According to ML-DFT (r2SCAN), crystalline HfV deposited on amorphous HfO2 (remark: a learned potential made the glass) has an unrelaxed work of separation of 4.03 J m⁻².
At the ML-G0W0 with spin-orbit coupling level, triclinic LaO32Ta7Y12 [P1, triclinic] shows an estimated bandgap energy of 2.03 eV.
According to ML-r²SCAN+rVV10 with HSE06 band edges, Ta(110) deposited on MgO(110) has a Schottky barrier Φn of 2.35 eV.
At the ML-DFT (r2SCAN) level, monoclinic As4CdGa2Ti [C2, monoclinic] shows a bulk modulus B of 69 GPa.